# Neural-network predictions for known or invented materials (not first-principles results)

formula	symmetry	case	method	remark	result
Ni	-	Ru as a dilute alloying solute	ML-r²SCAN	-	enthalpy of dissolution of the solute from its elemental form 0.54 eV
monoclinic RuPSe	No. 14	point defect As_{Se}, in the growth that favours it most	ML-r2SCAN with HSE06 band edges	further charges may be stable	formation energy with the Fermi level at midgap 0.48 eV
InAsP (P content 93.75%)/AlAsSb (Sb content 50%) heterostructure, coherently strained to (110)-oriented InAs	-	-	ML-HSE06 + spin-orbit coupling	this method failed a lab check	conduction-band offset (AlAs0.5Sb0.5 minus InAs0.0625P0.9375) 0.91 eV
orthorhombic YFe2O5	No. 55	(111) surface	ML-r²SCAN	-	ionisation energy 5.31 eV
orthorhombic BaIn2Te2S2	No. 66	-	ML-r2SCAN and r2SCAN+rVV10	-	total (electronic + ionic) dielectric constant 10.4
orthorhombic CaNb2O6	No. 55	-	ML-r²SCAN	-	total (electronic + ionic) dielectric constant 53.4
orthorhombic Th12Zr7NbGe16	No. 35	(010) surface	ML-r²SCAN	-	surface energy 1.28 J m-2
triclinic MnIn2GaO6	No. 1	-	ML-r2SCAN+U	-	G-modulus 75 GPa
monoclinic LiTi5N6	No. 12	(131) surface	an ML model of the study of adsorption in HSE06 (starting from r2SCAN's structures)	-	E_ads(H) from HSE06 0.01 eV
orthorhombic SrCu2GaSi	No. 44	-	ML-r²SCAN	-	formation energy from the elements -0.31 eV atom⁻¹
L10 MnPt(001) deposited on tetragonal MgH2(100)	-	-	ML-r2SCAN+rVV10	this method failed a lab check	work of separation (WoS) 1.94 J m-2
La/ZnO(0001) stack	-	-	ML-r²SCAN	-	interfacial energy γ -7.06 J m-2